compound	theory	remark	result
NaTa₀.₅Sb₀.₅O₃/CaZr₀.₇₅Ti₀.₂₅O₃ heterojunction, strained to AgNbO₃ (001)	an ML model of a dielectric-dependent hybrid + spin-orbit coupling	this method failed a lab check	electron barrier from the first layer into the second layer 0.10 eV
single-layer WSSe (Se side down)/Ru(0001) interface	ML-r2SCAN+rVV10 with HSE06 band edges	this method failed a lab check	Schottky barrier to the conduction band 0.98 eV